1. La4NiAu2 (space group P21/m): ML-r²SCAN formation energy -0.57 eV per atom
2. Ti2S (space group Pnnm, #58): ML-r²SCAN+rVV10 formation energy -1.24 eV per atom